Machine-learning estimates, not calculations

We ran ML-estimated r²SCAN on vacancy-mediated Br diffusion on the O sublattice in BeO [P6<sub>3</sub>mc, no. 186] (wurtzite, q=+1) and found that its migration barrier is 4.94 eV.
When the Sc–N complex (ScHf–NO) in polar orthorhombic HfO<sub>2</sub> [Pca2<sub>1</sub>, no. 29] is calculated with estimated HSE06 (remark: shallow levels aren't counted), the charge-state transition level (-2/-1) referenced to the VBM is 2.24 eV.
When the Be–Cu complex (Be<sub>i</sub>–Cu<sub>Ca</sub>) in cubic CaF<sub>2</sub> is calculated with ML-predicted HSE06 (remark: shallow levels aren't counted), the charge-state transition level (+2/+3) referenced to the VBM is 0.65 eV.
When vacancy-mediated Se diffusion on the O sublattice in O<sub>3</sub>Sc<sub>2</sub> [Ia-3, no. 206] (bixbyite, q=0) is calculated with ML-r²SCAN, the migration barrier is 3.23 eV.
We ran ML-estimated HSE06 on In on La's site next to interstitial Mn in hexagonal La2O3 [P-3m1] and found that its binding energy of the complex (In<sub>La</sub>[0] + Mn<sub>i</sub>[+1] → (In<sub>La</sub>-Mn<sub>i</sub>)[+1], positive = bound) is 0.65 eV.
When the Fe–Be complex (FeLa–BeAl) in rhombohedral AlLaO<sub>3</sub> is calculated with ML-predicted HSE06 (remark: shallow levels aren't counted), the charge-state transition level (-3/-2) referenced to the VBM is 5.03 eV.
We ran surrogate HSE06 on the C–Ag complex (CSi–AgSi) in Si and found that its binding energy of the complex (Ag<sub>Si</sub>[+1] + C<sub>Si</sub>[0] → (Ag<sub>Si</sub>-C<sub>Si</sub>)[+1], positive = bound) is 0.72 eV.
We ran surrogate HSE06 on the Y–Be complex (YAl–BeAl) in α-Al<sub>2</sub>O<sub>3</sub> [R-3c, no. 167] and found that its binding energy of the complex (Be<sub>Al</sub>[+1] + Y<sub>Al</sub>[+1] → (Be<sub>Al</sub>-Y<sub>Al</sub>)[+2], positive = bound) is 0.62 eV.
When Cu on Si's site next to P on Si's site in zinc-blende SiGe [F-43m] (an ordered alloy) is calculated with estimated HSE06, the binding energy of the complex (neutral defects, positive = bound) is 1.29 eV.
When the Zr–Ga complex (ZrO–GaZr) in O<sub>4</sub>SiZr [I4<sub>1</sub>/amd, no. 141] is calculated with ML-predicted HSE06 (remark: shallow levels aren't counted), the charge-state transition level (+1/+3) referenced to the VBM is 3.2 eV.
When the vacancy–Re complex (VIn–ReIn) in InP is calculated with ML-predicted HSE06, the binding energy of the complex (Re<sub>In</sub>[+1] + V<sub>In</sub>[-3] → (Re<sub>In</sub>-V<sub>In</sub>)[-2], positive = bound) is 1.03 eV.
When B diffusing interstitially in GeO<sub>2</sub> [P3<sub>1</sub>21, no. 152] (α-quartz, q=+1) is calculated with surrogate r²SCAN, the migration barrier is 1.69 eV.
We ran estimated HSE06 on vanadium diffusing interstitially in O<sub>2</sub>Zr [P2<sub>1</sub>/c, no. 14] (monoclinic, q=+1) and found that its migration barrier is 2.63 eV.
When the In–Al complex (InGe–AlGe) in Ge is calculated with ML-HSE06, the binding energy of the complex (Al<sub>Ge</sub>[-1] + In<sub>Ge</sub>[-1] + 2 h⁺ → (Al<sub>Ge</sub>-In<sub>Ge</sub>)[0], positive = bound) is -0.12 eV.
We ran surrogate HSE06 on Ga on O's site next to Mo on In's site in bixbyite In2O3 [Ia-3] (remark: shallow levels aren't counted) and found that its charge-state transition level (+1/+2) referenced to the VBM is 2.21 eV.
We ran surrogate HSE06 on vacancy-mediated C diffusion on the O sublattice in Al<sub>5</sub>O<sub>12</sub>Y<sub>3</sub> [Ia-3d, no. 230] (garnet, q=0) and found that its migration barrier is 1.84 eV.
When Fe diffusing interstitially in N<sub>4</sub>Si<sub>3</sub> [P6<sub>3</sub>/m, no. 176] (β-phase, q=+2) is calculated with ML-HSE06, the migration barrier is 0.38 eV.
We ran estimated HSE06 on Ge on C's site next to a vacancy of C in C [Fd-3m] (remark: shallow levels aren't counted) and found that its charge-state transition level (-2/-1) referenced to the VBM is 3.04 eV.
We ran ML-estimated HSE06 on the Ga–C complex (GaSn–CO) in cassiterite (O<sub>2</sub>Sn) (remark: shallow levels aren't counted) and found that its charge-state transition level (+3/+5) referenced to the VBM is 1.56 eV.
We ran estimated HSE06 on K on Ti's site next to W on Ti's site in rutile (TiO2) (remark: shallow levels aren't counted) and found that its charge-state transition level (-1/+1) referenced to the VBM is 1.05 eV.
We ran ML-HSE06 on the Ta–Ga complex (TaB–GaB) in c-BN and found that its binding energy of the complex (Ga<sub>B</sub>[-1] + Ta<sub>B</sub>[-1] → (Ga<sub>B</sub>-Ta<sub>B</sub>)[-2], positive = bound) is 1 eV.
When the O–Mn complex (ON–MnAl) in AlN is calculated with surrogate HSE06, the binding energy of the complex (neutral defects, positive = bound) is 4.12 eV.
When a complex of substitutional vanadium on the Si site and substitutional Fe on the Si site in 4H-CSi is calculated with ML-estimated HSE06, the binding energy of the complex (Fe<sub>Si</sub>[-1] + vanadium<sub>Si</sub>[0] → (Fe<sub>Si</sub>-vanadium<sub>Si</sub>)[-1], positive = bound) is 0.49 eV.
When the Mg–Cd complex (MgB–CdB) in cubic AsB is calculated with estimated HSE06, the binding energy of the complex (Cd<sub>B</sub>[+1] + Mg<sub>B</sub>[-1] + h⁺ → (Cd<sub>B</sub>-Mg<sub>B</sub>)[+1], positive = bound) is 0.57 eV.
When Nb migration by the vacancy mechanism in AlAs [F-43m] (zinc-blende, on Al's site, paired with a vacancy of Al, charge -1) is calculated with ML-predicted HSE06, the migration barrier is 2.03 eV.
When vacancy-mediated Te diffusion on the N sublattice in GaN (q=+2) is calculated with surrogate r²SCAN, the migration barrier is 4.22 eV.
When the Sr–La complex (SrZr–LaZr) in HfO<sub>4</sub>Zr [Pc, no. 7] (compositionally ordered alloy) is calculated with ML-estimated HSE06, the binding energy of the complex (La<sub>Zr</sub>[-1] + Sr<sub>Zr</sub>[-2] → (La<sub>Zr</sub>-Sr<sub>Zr</sub>)[-3], positive = bound) is -0.28 eV.
When the O–vacancy complex (O<sub>i</sub>–V<sub>Ga</sub>) in beta-Ga<sub>2</sub>O<sub>3</sub> [C2/m, no. 12] is calculated with estimated HSE06, the binding energy of the complex (neutral defects, positive = bound) is 2.35 eV.
When the vacancy–P complex (VO–PY) in cubic O<sub>3</sub>Y<sub>2</sub> is calculated with estimated HSE06, the binding energy of the complex (P<sub>Y</sub>[0] + V<sub>O</sub>[+1] → (P<sub>Y</sub>-V<sub>O</sub>)[+1], positive = bound) is 1.02 eV.
When Co diffusing interstitially in TeZn (q=+1) is calculated with surrogate HSE06, the migration barrier is 0.47 eV.
We ran ML-predicted HSE06 on the P–Mo complex (PSe–MoZn) in SeZn and found that its binding energy of the complex (Mo<sub>Zn</sub>[+1] + P<sub>Se</sub>[-1] → (Mo<sub>Zn</sub>-P<sub>Se</sub>)[0], positive = bound) is 0.84 eV.
When vacancy-mediated C diffusion on the N sublattice in N<sub>2</sub>OSi<sub>2</sub> [Cmc2<sub>1</sub>, no. 36] (orthorhombic, q=+2) is calculated with ML-r²SCAN, the migration barrier is 3.95 eV.